ML estimates for known or invented materials (not simulated directly):

Calculations on the (5-1-43) facet of F₆Li₂MgZn in No. 146 (from the bulk band edges) with ML-r²SCAN yield a VBM depth below vacuum of 9.1 eV.

Calculations on the (111) facet of Al₂Ge₂O₇ in No. 12 (from the bulk band edges) with ML-HSE yield a VBM depth below vacuum of 8.7 eV.

Calculations on the (102) facet of BeN₂Ti in No. 122 (from the bulk band edges) with ML-HSE yield a VBM depth below vacuum of 5.5 eV.

With ML-r²SCAN, we obtain for the (011) surface of Cd2V2O7 in P-1 (from the bulk band edges) a VBM depth below vacuum of 7.5 eV.

Calculations on the (130) facet of CsF₆MgMo in No. 74 (from the bulk band edges) with ML-r2SCAN+U yield a VBM depth below vacuum of 5.8 eV.

With ML-HSE, we obtain for the (001) facet of GeMgN₄Sr₃ in No. 52 (from the bulk band edges) a VBM depth below vacuum of 2.9 eV.

With ML-r2SCAN+U, we obtain for the (100) facet of Al₂Gd₄O₉ in No. 14 (from the bulk band edges) a VBM depth below vacuum of 5.6 eV.

Calculations on the (001) surface of Sb4(P2Se6)3 in P-1 (from the bulk band edges) with ML-r2SCAN+rVV10 yield a VBM depth below vacuum of 5.8 eV.

Calculations on the (11-20) facet of BaGe₇P₁₂ in No. 148 (from the bulk band edges) with ML-r²SCAN yield a VBM depth below vacuum of 5.0 eV.

With ML-r2SCAN+U, we obtain for the (010) facet of CrGeO₆Pb in No. 2 (from the bulk band edges) a VBM depth below vacuum of 6.9 eV.

With ML-HSE, we obtain for the (10-14) facet of GeHf₂O₁₅Rb₂Ti₄ in No. 155 (from the bulk band edges) a VBM depth below vacuum of 7.5 eV.

With ML-HSE, we obtain for the (01-15) facet of B₂Cd₂MgO₆ in No. 166 (from the bulk band edges) a VBM depth below vacuum of 7.2 eV.